Rough figures, taken from calculations and perturbed at random

monoclinic HfO2, F_O-In_Hf pair / approximate HSE06 / reaction energy gain for F_O(+1) + In_Hf(-1) → F_O–In_Hf(0): 0.33 eV
α-GaN, 1NN complex of F at an interstitial site with Li at a site normally held by Ga / approximate HSE06 (remark: Li_Ga–F_i(+1) can rearrange into a lower defect; Li_Ga–F_i can rearrange into a lower defect; F_i can rearrange into a lower defect) / energy lowering upon pairing, Li_Ga(0) + F_i(+1) → Li_Ga–F_i(+1): 2.16 eV